Approximate values: calculated results with some random noise added.

The hole barrier from ZrS2 into MoTeSe obtained with approximate r2SCAN+rVV10 with HSE06 band edges for MoTeSe on ZrS2 (remark: this method failed a lab check: barrier for holes) is -1.4 eV.
What does approximate r2SCAN+rVV10 with HSE06 band edges give for the hole barrier from ZrSe2 into MoTeS of a MoTeS/ZrSe2 heterobilayer (remark: this method failed a lab check: barrier for holes)? about 0.4 eV.
With the approximate r2SCAN+rVV10 with HSE06 band edges functional, the hole barrier from ZnPS3 into GaSe for GaSe on ZnPS3 (remark: this method failed a lab check: barrier for holes) works out to 0.0 eV.
Entry for WSeS on ZrSe3 (remark: this method failed a lab check: barrier for holes): approximate r2SCAN+rVV10 with HSE06 band edges hole barrier from ZrSe3 into WSeS = 0.05 eV.
The approximate r2SCAN+rVV10 with HSE06 band edges number for the hole barrier from HfNCl into In2Se3-oct of an In2Se3-oct/HfNCl heterobilayer (remark: this method failed a lab check: barrier for holes) is about -0.61 eV.
Density functional theory with approximate r2SCAN+rVV10 with HSE06 band edges puts the hole barrier from GaS into GaGeTe for a GaGeTe/GaS heterobilayer (remark: this method failed a lab check: barrier for holes) at -1.51 eV.
System: a MgBr2/PtSeS heterobilayer (remark: this method failed a lab check: barrier for holes); functional: approximate r2SCAN+rVV10 with HSE06 band edges; hole barrier from PtSeS into MgBr2: about 1.11 eV.
Checked the approximate r2SCAN+rVV10 with HSE06 band edges hole barrier from In2Se3-tet into CF for a CF/In2Se3-tet heterobilayer (remark: this method failed a lab check: barrier for holes) and got 3.57 eV.
Approximate r2SCAN+rVV10 with HSE06 band edges puts the hole barrier from PbFI into phosphorene for a phosphorene/PbFI heterobilayer (remark: this method failed a lab check: barrier for holes) at about -1.61 eV.
At the approximate r2SCAN+rVV10 with HSE06 band edges level, the hole barrier from WTe2 into GaS for a GaS/WTe2 heterobilayer (remark: this method failed a lab check: barrier for holes) is 2.1 eV.
Modelling GaS on BiTeBr (remark: this method failed a lab check: barrier for holes) with approximate r2SCAN+rVV10 with HSE06 band edges, one finds that the hole barrier from BiTeBr into GaS is about 0.4 eV.
We report the approximate r2SCAN+rVV10 with HSE06 band edges hole barrier from CdCl2 into CaFI for a CaFI/CdCl2 heterobilayer (remark: this method failed a lab check: barrier for holes) as -2.0 eV.
